formula  symmetry  case  functional  remark  result
AuSnIrS$_{4}$ (gold tin iridium sulfide)  Imma, No. 74  (100) surface, from the bulk band edges  ML-HSE06  -  ionization potential 5.66 eV
BaF$_{2}$(111)/Mo$_{5}$Ge$_{3}$(110) junction  -  -  ML-r²SCAN+rVV10  this method failed a lab check  work of separation 0.78 J m-2
InAlO$_{3}$ (indium aluminum oxide)  P6$_{3}$/mmc, No. 194  (21$\bar{3}$0) surface  ML-r²SCAN+rVV10  -  surface energy σ 1.65 J m-2
interface of AlAsSb (Sb fraction 0.5) with InAlAs (In fraction 0.375), (110) orientation, at the in-plane lattice constant of GaSb  -  -  ML-HSE06 + SOC  this method failed a lab check  valence-band edge of AlAs$_{0.5}$Sb$_{0.5}$ above that of In$_{0.375}$Al$_{0.625}$As 0.16 eV
In0.5625Ga0.4375As/GaAs on AlAs0.375P0.625(001)  -  -  ML-HSE06 + SOC  this method failed a lab check  valence-band edge of In$_{0.5625}$Ga$_{0.4375}$As above that of GaAs 0.22 eV
GaN (gallium nitride)  P6$_{3}$mc, No. 186  N-site Hf  ML-HSE06  further charges may be stable  transition level ε(0/+1) measured from the VBM 2.18 eV
Sr$_{4}$IrO$_{6}$ (strontium iridium oxide)  R$\bar{3}$c, No. 167  neutral Sr monovacancy, Sr-rich conditions  ML-r2SCAN  -  E$_{form}$ 4.85 eV
intermetallic Sm$_{4}$Pt$_{10}$Re$_{21}$  C2/m, No. 12  -  ML-r2SCAN  -  E$_{f}$ -0.35 eV atom⁻¹
TiAl(110) contact to NdSF(001)  -  -  ML-r²SCAN+rVV10 with HSE06 band edges  this method failed a lab check; 4f levels left out  Schottky barrier Φ$_{n}$ -0.26 eV
amorphous Zr50Ta39Mo11 oxide  -  -  ML-r²SCAN+rVV10  a learned potential made the glass  density (d) 6.42 g/cm^3
interface of β-(Al$_{0.25}$Ga$_{0.75}$)$_{2}$O$_{3}$ with β-Al$_{0.5}$In$_{0.25}$Ga$_{1.25}$O$_{3}$, (010) orientation, at the in-plane lattice constant of β-Al$_{0.75}$In$_{0.25}$GaO$_{3}$  -  -  an ML model of a dielectric-dependent hybrid + SOC  this method failed a lab check  conduction-band edge of β-Al$_{0.5}$In$_{0.25}$Ga$_{1.25}$O$_{3}$ above that of β-Al$_{0.5}$Ga$_{1.5}$O$_{3}$ -0.26 eV
BiScOS2  P4/nmm  -  ML-r2SCAN  without LO-TO splitting  top zone-centre optical mode 555 cm-1
Ta$_{2}$N(10$\bar{1}$0)/CsGeI$_{3}$(11$\bar{2}$0) junction  -  -  ML-r²SCAN+rVV10  this method failed a lab check  work of separation 1.39 J m-2
Mg$_{4}$Zn$_{4}$TeS$_{7}$  P$\bar{4}$m2, No. 115  -  ML-r2SCAN  -  optical permittivity ε$_{opt}$ 4.76
In(101) bonded to β-gallia-type Al$_{2}$O$_{3}$(100)  -  -  ML-r²SCAN+rVV10 with HSE06 band edges  -  Schottky barrier Φ$_{n}$ 2.43 eV
Yb3Ni6Si2  Im-3m  -  ML-r2SCAN  -  shear modulus 69 GPa
Rb$_{3}$GdBiSbO$_{6}$  C2, No. 5  -  ML-r2SCAN  -  hole effective mass 1.21 m_0
NaTeO2(PO4)  P21  -  ML-r2SCAN  -  hole effective mass 7.1 m_0
Ge$_{3}$HfO$_{8}$  P3$_{2}$21, No. 154  -  ML-r2SCAN  -  static dielectric constant 7.1
Lu$_{6}$Ge$_{4}$O$_{17}$  P2/c, No. 13  Ge and Lu on each other's sites, charge: 0  ML-r2SCAN  -  close anti-site pair energy 2.91 eV
Ca$_{2}$AgSb$_{2}$ClO$_{5}$  C2/c, No. 15  -  ML-PBEsol+U  -  optical permittivity ε$_{opt}$ 4.41
Dy$_{2}$HfO$_{5}$ (dysprosium hafnium oxide)  C2/c, No. 15  neutral Dy monovacancy, Dy-rich conditions  ML-r2SCAN  -  E$_{form}$ 13.59 eV
Sr(111) bonded to O-terminated PtCoO$_{2}$(01$\bar{1}$1)  -  -  ML-r²SCAN+rVV10  this method failed a lab check  work of separation 3.01 J m-2
CaPbCl$_{4}$ (calcium lead chloride)  C2/m, No. 12  -  ML-r²SCAN+rVV10  -  hole effective mass 1.38 m_0